Surrogate-model predictions

{"formula": "monoclinic HfO2", "sg": "P21/c", "case": "Ni_i interstitial beside Si substituting for Hf", "xc": "ML-HSE06", "association energy for Si_Hf(0) + Ni_i(+2) → Si_Hf–Ni_i(+2) [eV]": 1.31}